# Machine-learning estimates for materials that may not exist (not simulated directly)

NaSe2 (space group #139) by ML-r2SCAN+rVV10 -> mass density 4.11 g/cm³
CaMg4Ga2 (space group #136) by ML-r²SCAN -> net magnetic moment μ 0.000 μB/atom
Sr2TaIr4Ge3 (space group #115) by ML-r²SCAN -> second-order elastic constant C66 76.0 GPa
YSc5Pt6 (space group Immm) by ML-r²SCAN -> intensity reflection coefficient at 550 nm 52.4 %
Ba14Ti4Rh7Au7N8 (space group #42) by ML-r2SCAN+rVV10 -> K/G 2.64
TbRhIn (space group #216) by ML-r²SCAN -> Debye temperature from the first moment of the phonon density of states 206 K
Zn3AuB (space group #12) by ML-r²SCAN -> cohesive energy Ec 2.73 eV/atom
ScAgSe2 (space group P212121) by ML-r2SCAN shifted to the HSE06 gap -> direct absorption edge (α = 1 μm⁻¹) 2.11 eV
Ca(BLa4)3 (space group #176) by ML-r²SCAN -> ZPE 21.4 meV atom⁻¹
CaAl2Ge2O8 (space group #15) by ML-r²SCAN -> Young's modulus of elasticity 84 GPa
Sc2Zn3In13Pd5Au3 (space group #160) by ML-r²SCAN -> estimated Eg^SOC 0.00 eV
La2Dy2CuSbSe8 (space group #5) by ML-r²SCAN -> maximum thickness-shear-mode (TSM) coupling coefficient k² 4.8 %
SnRuCrSi (space group #216) by ML-r²SCAN -> ε″ (interband, 2 eV) 18.4
amorphous Si75H12N13 (1.936 g/cc) by ML-r2SCAN+rVV10 (remark: a learned potential made the glass) -> mean bond distance 2.240 Å
ZrSiO4 (space group #88), Sc replacing Zr (Sc(Zr)) by ML-r2SCAN with HSE06 band edges (remark: further charges may be stable) -> trap depth Ec − Et (0/-) 5.14 eV
MgNi8Zn2 (space group C2/m) by ML-r²SCAN -> intensity reflection coefficient at 633 nm 65.3 %
MgZnInSnP4 (space group Cc) by ML-r²SCAN -> hole polaron effective mass 0.70 m_e
Ca3HfZr2N6 (space group #12) by ML-r²SCAN -> hole Fröhlich coupling constant 1.06
BaIrSnPd (space group P4/nmm) by ML-r²SCAN -> ε′(633 nm) -0.4
CsBiZn2Cl8 (space group #148) by ML-r2SCAN+rVV10 shifted to the HSE06 gap -> long-wavelength birefringence 0.0118
In2Ni2O7 (space group #227) by ML-r²SCAN -> net magnetic moment μ 0.000 μB/atom
Ti4GaC2 (space group #63) by ML-r²SCAN -> phonon free energy at 100 K 61.5 meV atom⁻¹
Mg2HgZnSe4 (space group #121), antisite Mg on the Zn sublattice (Mg(Zn)), growth conditions giving the lowest defect formation energy by ML-r2SCAN+rVV10 with HSE06 band edges (remark: further charges may be stable) -> formation energy E_f of the defect with charge +2 for a Fermi level at the top of the valence band 0.67 eV
Y3AlNaS7 (space group #173) by ML-r²SCAN -> speed of longitudinal sound waves 5.25 km s⁻¹